Crystal  Space group  Case  Method  Remark  Result
Be3ZnO4  Pm-3m  Zn on Be's site, in the growth that favours it most  ML-r2SCAN with HSE06 band edges  further charges may be stable  formation energy with Fermi level in mid gap 0.37 eV
Zn2CdMgTe4  I-42m  Al_Mg center, in the growth that favours it most  ML-r2SCAN+rVV10 with HSE06 band edges  further charges may be stable  formation energy with Fermi level in mid gap 0.03 eV
CaY2ZrO6  R3  Zr vacancy, in the growth that favours it most  ML-r2SCAN with HSE06 band edges  further charges may be stable  formation energy with Fermi level in mid gap 2.81 eV
CdCaSe2  I4_1/amd  Mg_i center  an ML model of the study of a defect (r2SCAN+rVV10, against HSE06's band edges)  further charges may be stable  defect's formation energy in mid-gap, under the growth that favours it 1.05 eV
Ga2S3  Cc  Ga on S's site, in the growth that favours it most  ML-r2SCAN+rVV10 with HSE06 band edges  further charges may be stable  formation energy with Fermi level in mid gap 2.12 eV
Dy2O3  P-3m1  Hf on Dy's site, in the growth that favours it most  ML-r2SCAN with HSE06 band edges  further charges may be stable  formation energy with Fermi level in mid gap -0.82 eV
Zn2Si2As3P  C2  Li on Zn's site, in the growth that favours it most  ML-r2SCAN with HSE06 band edges  further charges may be stable  formation energy with Fermi level in mid gap 0.18 eV
BaGeP2  I-42d  Al on Ba's site, in the growth that favours it most  ML-r2SCAN with HSE06 band edges  further charges may be stable  formation energy with Fermi level in mid gap 2.19 eV